Approximate values: calculated results with some random noise added.

We report the approximate r2SCAN+rVV10 work per unit area to separate the interface into two free surfaces for the trigonal Ge2As2Te5(0001)/orthorhombic Cs2P3(111) interface as about 0.52 J m⁻².
If you need the band offset CBM(Bi2O2S) − CBM(Ba2PbO4) for the orthorhombic bismuth oxysulfide (110)/tetragonal barium orthoplumbate (112) heterointerface, approximate r2SCAN+rVV10 with HSE06 band edges gives about 0.18 eV.
For a system consisting of a N-on-O substitution in o-HfO2 (Pca21, orthorhombic) (remark: the host may rearrange around N_O(+5); N_O(+5) may not be converged), the approximate r²SCAN metastable E(5+/4+) - E_VBM is about -0.09 eV.
[approximate HSE06+SOC] The band offset CBM(GaSb) − CBM(In0.5Ga0.5Sb) for the interface of InxGa1−xSb (x = 0.5) with gallium antimonide, (001) orientation, at the in-plane lattice constant of GaSb is about 0.2 eV.
Note that the approximate HSE06+SOC band offset CBM(MgSe) − CBM(Al0.9375Ga0.0625As) for Al0.9375Ga0.0625As/MgSe on GaAs0.6875Sb0.3125(110) (remark: this method failed a lab check: barrier for electrons) is about 0.21 eV.
Approximate PBE0 predicts the E(2+/+) - E_VBM for a pair made of an Y-on-Hf substitution and a N-on-O substitution in ZrHfO4 (Pc, monoclinic, alloy in an ordered configuration) (remark: N_O–Y_Hf(+1) is lower with its parts further apart) to be 2.56 eV.
For reference, the approximate HSE06 energy change on moving the impurity from the main interface site to the As site in the first atomic layer of GaAs for C in place of As or P at the interface of In0.5Ga0.5P on GaAs(001) (1.56×10¹⁴ per cm²) is -0.03 eV.
Evaluating the barrier height ΦBp for Ru3Hf on amorphous Al2O3 (remark: a learned potential made the glass; doubtful) with approximate r2SCAN with HSE06 band edges gives 3.8 eV.
For a pair made of an In-site vacancy and a Sn-on-Ga substitution in ZnGaInO4 (P2/m, monoclinic, alloy in an ordered configuration) (remark: Sn_Ga–v_In(+2) can rearrange into a lower defect; the host may rearrange around Sn_Ga–v_In(+2); a lower state of Sn_Ga–v_In(+2) may be missing; Sn_Ga–v_In can rearrange into a lower defect; the host may rearrange around v_In(0)), we find the approximate HSE06 association energy for (Sn(Ga)–V(In))^{••} from Sn(Ga)^{•} + V(In)^{×} + h⁺ (positive means attraction) to be 0.84 eV.
The predicted energy for Ge-site substitution in the second atomic layer of Ge with respect to the main interfacial site for nitrogen occupying the germanium site at the interface of GaAs grown on (001)-oriented germanium (sheet concentration of 1.55×10¹⁴ atoms/cm²), using approximate r²SCAN, is about 0.0 eV.
For a system consisting of magnesium sitting on gallium or indium sites where the In0.5Ga0.5P layer meets the underlying GaAs(001) (sheet concentration of 1.56×10¹⁴ atoms/cm²), the approximate r²SCAN ΔE_seg (GaAs bulk → interface) is about -0.2 eV.
Here the band offset VBM(GeBi2Te4) − VBM(SbI3) for monolayer antimony triiodide stacked on monolayer GeBi2Te4 (remark: this method failed a lab check: barrier for holes) is given by approximate r2SCAN+rVV10 with HSE06 band edges as 0.87 eV.
If approximate HSE06 is used for a pair made of interstitial N and antisite Si on the C sublattice in 4H-SiC (P63mc, hexagonal) (remark: Si_C–N_i(0) is lower with its parts further apart; Si_C–N_i can rearrange into a lower defect; N_i can rearrange into a lower defect), the resulting association energy for neutral pair from neutral constituents (positive means attraction) is about 0.25 eV.
[approximate r2SCAN+rVV10 with HSE06 band edges] The band offset VBM(SrO2) − VBM(HfO2) for the tetragonal strontium peroxide (001)/hafnium oxide (001) (Pbca) heterointerface is about 0.36 eV.
